A fitted model's guesses for real and hypothetical materials (not first-principles results):

Task: estimate the ML-r2SCAN+rVV10 result for tetragonal NbZn₅ [P4/mmm, no. 123].
Answer: density 7.98 g/cm³

Q: What does ML-r2SCAN give for tetragonal ordered BaIn₀.₅Ga₃.₅ [P4̄m2, no. 115]?
A: The least unscreened plasma energy over polarisations is 2.39 eV.

Q: What does ML-r2SCAN give for tetragonal MgZnPt₄As [P4̄m2, no. 115]?
A: The interband ε2 (5 eV) is 6.61.

Q: What does ML-r2SCAN give for orthorhombic SrCaTiTe₄ [Cmcm, no. 63]?
A: The net magnetic moment is 0.000 μB/atom.

Task: estimate the ML-r2SCAN0 result for monoclinic NaBaNb₂O₅N [Cm, no. 8].
Answer: net magnetic moment 0.000 μB/atom

Task: estimate the ML-r2SCAN result for tetragonal ScAsSe [I4/mmm, no. 139].
Answer: least unscreened plasma energy over polarisations 0.58 eV

Task: estimate the ML-r2SCAN+rVV10 result for orthorhombic Ba₅As₄ [Cmce, no. 64].
Answer: widest phonon gap 16 cm-1

Q: What does ML-r2SCAN give for tetragonal Pr₂PdPt₃Ga₄ [P4̄m2, no. 115]?
A: The unscreened plasma energy of free electrons is 4.29 eV.